Rough figures, taken from calculations and perturbed at random.

Checked the approximate r2SCAN+rVV10 with HSE06 band edges barrier height ΦBn for the Cr(110)/Y2Si2O7(110) interface and got 2.19 eV.
Approximate HSE06 predicts the binding energy of the complex (> 0 is attractive) for EF at the CBM for a silicon divacancy in 4H-SiC (remark: v_Si–v_Si(-4) can rearrange into a lower defect; v_Si–v_Si(-4) may not be converged; v_Si(-4) may not be converged; v_Si can rearrange into a lower defect) to be -2.62 eV.
Modelling the interface of Si0.5Ge0.5 on Si(111) (remark: the alloy is an ordered stand-in) with approximate HSE06, one finds that the CBO (Si0.5Ge0.5 relative to Si) is about 0.12 eV.
Modelling Ta5Si3/N-terminated diamond(110) (remark: this method failed its lab check) with approximate r2SCAN with HSE06 band edges, one finds that the barrier height ΦBp is about 2.89 eV.
We consider Fe on Ga's site next to Li on Ga's site in β-Ga2O3 (C2/m), for which the approximate PBE0 (+1/0) charge transition level above the VBM is about 1.5 eV.
If approximate r2SCAN with HSE06 band edges is used for Ru2B3/AlGaN2(000-1) (remark: this method failed its lab check), the resulting barrier height ΦBn is about 1.85 eV.
With the approximate HSE06 functional, the (0/-1) charge transition level above the VBM for a complex of substitutional chlorine on the oxygen site and a missing zinc atom in zincite (ZnO) works out to about 0.37 eV.
